ML-HSE06+SOC predicts that the junction between In₀.₀₆₂₅Ga₀.₉₃₇₅As₀.₈₁₂₅P₀.₁₈₇₅ and In₀.₈₇₅Ga₀.₁₂₅P, (001) orientation, at the in-plane lattice constant of GaAs (remark: this method failed a lab check) has a band offset CBM(In₀.₈₇₅Ga₀.₁₂₅P) − CBM(In₀.₀₆₂₅Ga₀.₉₃₇₅As₀.₈₁₂₅P₀.₁₈₇₅) of -0.14 eV.

ML-HSE06+SOC gives the junction between InP and In₀.₃₇₅Ga₀.₆₂₅As₀.₁₈₇₅P₀.₈₁₂₅, (001) orientation, at the in-plane lattice constant of In₀.₅Al₀.₅As (remark: this method failed a lab check) a band offset CBM(In₀.₃₇₅Ga₀.₆₂₅As₀.₁₈₇₅P₀.₈₁₂₅) − CBM(InP) of 0.12 eV.

ML-HSE06+SOC predicts that In0.125Ga0.875As/AlAs0.875Sb0.125 on GaAs(110) (remark: this method failed a lab check) has a band offset CBM(AlAs₀.₈₇₅Sb₀.₁₂₅) − CBM(In₀.₁₂₅Ga₀.₈₇₅As) of 0.11 eV.

ML-HSE06+SOC predicts that Al0.0625Ga0.9375As0.1875Sb0.8125/In0.125Al0.1875Ga0.6875As0.8125P0.1875 on InP(001) (remark: this method failed a lab check) has a band offset CBM(In₀.₁₂₅Al₀.₁₈₇₅Ga₀.₆₈₇₅As₀.₈₁₂₅P₀.₁₈₇₅) − CBM(Al₀.₀₆₂₅Ga₀.₉₃₇₅As₀.₁₈₇₅Sb₀.₈₁₂₅) of -0.34 eV.